Surrogate-model predictions

At the ML-predicted r2SCAN+rVV10 level, the cubic IrP3 (100)/orthorhombic BiInO3 (110) interface shows a work per unit area to separate the interface into two free surfaces of 1.4 J m-2.
According to ML-predicted r2SCAN+rVV10, the brownmillerite Ba2In2O5 (100)/sulvanite-type Cu3TaTe4 (100) interface has a work per unit area to separate the interface into two free surfaces of 1.1 J m-2.
At the ML-predicted r2SCAN+rVV10 level, the cubic Ta3Al2C (110)/1T'-MoTe2 (001) interface shows a work per unit area to separate the interface into two free surfaces of 1.22 J m-2.
According to ML-predicted r2SCAN+rVV10, the tetragonal MoSi2 (110)/body-centered tetragonal In (110) interface has a work per unit area to separate the interface into two free surfaces of 1.73 J m-2.
According to ML-predicted r2SCAN+rVV10, Fmmm Rb2P3(111) on Pm-3m SrTiO3(100) has a work per unit area to separate the interface into two free surfaces of 0.78 J m-2.
At the ML-predicted r2SCAN+rVV10 level, P4/mmm MnGa(001) on I-42d CuAlTe2(001) (remark: this method failed a lab check: work of separation) shows a work per unit area to separate the interface into two free surfaces of 1.88 J m-2.
At the ML-predicted r2SCAN+rVV10 level, Cmce BaB2Se6(001) on R3m BaTiO3(11-20) shows a work per unit area to separate the interface into two free surfaces of 0.5 J m-2.
According to ML-predicted r2SCAN+rVV10, Pm-3m HfIr3(111) on Fdd2 PtF4(100) (remark: this method failed a lab check: work of separation) has a work per unit area to separate the interface into two free surfaces of 2.64 J m-2.
At the ML-predicted r2SCAN+rVV10 level, the L12 VRh3 (110)/rhombohedral Sb2Te2Se (0001) interface (remark: this method failed a lab check: work of separation) shows a work per unit area to separate the interface into two free surfaces of 1.91 J m-2.
At the ML-predicted r2SCAN+rVV10 level, the zircon-type HfSiO4 (110)/tetragonal PbClF (001) interface shows a work per unit area to separate the interface into two free surfaces of 0.31 J m-2.
At the ML-predicted r2SCAN+rVV10 level, the β-W (110)/cubic ZrIr3 (111) interface shows a work per unit area to separate the interface into two free surfaces of 5.36 J m-2.
According to ML-predicted r2SCAN+rVV10, the AlB2-type YSi2 (11-20)/hexagonal MnSb (10-11) interface has a work per unit area to separate the interface into two free surfaces of 1.73 J m-2.
At the ML-predicted r2SCAN+rVV10 level, the rhombohedral SrSn2As2 (0001)/monoclinic MoO2 (10-1) interface shows a work per unit area to separate the interface into two free surfaces of 0.5 J m-2.
According to ML-predicted r2SCAN+rVV10, the tetragonal Ga2AsP (001) [zincblende (100)]/tetragonal Cu2CdGeSe4 (001) interface has a work per unit area to separate the interface into two free surfaces of 1.56 J m-2.
According to ML-predicted r2SCAN+rVV10, P6/mmm CoSn(10-10) on Fm-3m Rh2P(111) has a work per unit area to separate the interface into two free surfaces of 2.75 J m-2.
According to ML-predicted r2SCAN+rVV10, the hexagonal InN (10-10)/cubic BeSe (110) interface has a work per unit area to separate the interface into two free surfaces of 1.12 J m-2.